- ZrCaBi2O6 [P-1]: ML-r2SCAN shifted to the HSE06 gap with spin–orbit coupling refractive index at 589 nm 2.36
- Tl4FrBr5 [Immm]: ML-r2SCAN+rVV10 shifted to the HSE06 gap refractive index at 589 nm 2.16
- LiTlCs2F6 [P-1]: ML-r2SCAN shifted to the HSE06 gap refractive index at 589 nm 1.57
- Ti2Mg3O7 [Cmc21]: ML-r2SCAN shifted to the HSE06 gap refractive index at 589 nm 2.16